Within ML-r2SCAN with HSE06 band edges, a Cu-site vacancy in BiCu2AsS4 (Pmn2_1) (in the growth that favours it most) (remark: further charges may be stable) is found to have a defect formation energy E^f for a mid-gap Fermi level of 0.06 eV.
Within ML-r2SCAN with HSE06 band edges, a Hg-site vacancy in In2Hg5Mo2S9 (Pmn2_1) (in the growth that favours it most) (remark: further charges may be stable) is found to have a defect formation energy E^f for a mid-gap Fermi level of 0.63 eV.